## H33C23N5 (space group Cm), neutral C vacancy, carbon chemical potential at its upper limit
ML-r²SCAN results
defect formation enthalpy ΔH_f: -0.08 eV

## rhombohedral MgCO3(10-14)/cubic Si(110) stack
ML-r²SCAN+rVV10 results
remark: this method failed a lab check
work of separation W_sep: 0.63 J/m^2

## ordered Ga0.25Al0.75Sb (space group P-43m), migration of the Al vacancy, ion charge: 3, path: the easiest
ML-r²SCAN+rVV10 on a learned potential's paths results
migration barrier: 1.70 eV

## Al0.6Ho0.4O1.29N0.14/4H-SiC heterojunction
ML-r²SCAN with hybrid band edges results
remark: a learned potential made the glass; this method failed a lab check; 4f levels left out
conduction band offset (CBO, Al0.6Ho0.4O1.29N0.14 relative to 4H-SiC): 0.66 eV

## Sc2MnTeO8(0 1 0) slab (space group Cmmm), from the bulk band edges
ML-r²SCAN+U results
ionization potential: 7.65 eV

## Ga2Si2As2SSe (space group P3m1)
ML-vdW-DF3-opt2 results
predicted electronic band gap: 0.71 eV

## GaFeSr2O5 (space group Cmc21), at 300 kelvin
ML-r²SCAN+U results
κ_lat without phonon-isotope scattering: 3.8 W/(m·K)

## ML ZrS3 contacted by Al(100)
ML-r²SCAN+rVV10 with HSE06 band edges results
remark: this method failed a lab check
Schottky barrier Φ_n: 0.11 eV

## Zn2S(1 1 1) slab (space group Pbcm)
ML-r²SCAN+U+rVV10 results
ionization potential: 4.94 eV

## InSb/InxAl1−xAs (x = 0.5) on GaSb(001)
ML-HSE06 + SOC results
remark: this method failed a lab check
electron barrier from InSb into In0.5Al0.5As: -0.15 eV

## tetragonal Pd4Se(001)/SiO2(001) [I-42d] stack, lattice match 2
ML-r²SCAN+rVV10 with HSE06 band edges results
remark: this method failed a lab check
Schottky barrier Φ_n: 3.80 eV

## ML HfSe2 contacted by MoSi2(110)
ML-r²SCAN+rVV10 with HSE06 band edges results
remark: this method failed a lab check
Schottky barrier Φ_n: 0.22 eV

## Ga(010) on MgWO4(−111) (wolframite structure)
ML-r²SCAN+rVV10 results
remark: this method failed a lab check
work of separation W_sep: 0.64 J/m^2

## Mg5Sr4Y15PSe15(0 0 1) slab (space group P4/mmm)
ML-r²SCAN+rVV10 results
surface energy γ: 0.50 J/m^2

## MgBr2 (space group P63mc)
ML-r²SCAN+rVV10 results
modulus of rigidity: 12.4 GPa

## NbCr2/InAs(110) Schottky contact
ML-r²SCAN results
interfacial energy γ: 0.69 J/m^2

## amorphous Sn0.25Te0.19Se0.56
ML-r²SCAN+rVV10 results
remark: a learned potential made the glass
density: 5.15 g/cm3

## YB12/SiGe(001) Schottky contact
ML-r²SCAN results
interfacial energy γ: 1.53 J/m^2

## Hg10H8Br12O2Ba2 (space group C2/c)
ML-r²SCAN+rVV10 results
electron effective mass: 0.39 m₀

## tetragonal Hf5Te4(100)/cubic CdS(110) stack
ML-r²SCAN+rVV10 with HSE06 band edges results
remark: this method failed a lab check
Schottky barrier Φ_n: -0.04 eV

## VSi2 on diamond(110)
ML-r²SCAN results
interfacial energy γ: 4.06 J/m^2

## Ca6Cd2As2Te5 (space group R-3m)
ML-r²SCAN+rVV10 results
predicted electronic band gap: 1.40 eV

## Lu3Sc5O12 (space group P3)
ML-r²SCAN results
formation energy from the elements: -3.84 eV/atom

## Nd3CaBi5 (space group P63/mcm), (21-30) surface
ML-r²SCAN+rVV10 results
WF: 3.70 eV